ML-r2SCAN+rVV10 gives 1L PbI2 supported on HfN(100) a rigid work of separation of 1.7 J/m2.
ML-r2SCAN+rVV10 predicts that monolayer PtS2 on Ni(100) has a rigid work of separation of 2.1 J/m2.